Estimates, from a fitted model

The ML-estimated elastic constant c11 associated with Zr0.85Nb0.15C0.94 is 510 gigapascals.

S0.47Zn0.53 exhibits an ML-estimated elastic stiffness constant C11 of 95 GPa.

IIRC the ML-estimated elastic constant C11 of Fe8W is around 300 GPa.

pretty sure the ML-estimated C11 of TaZn is 297 GPa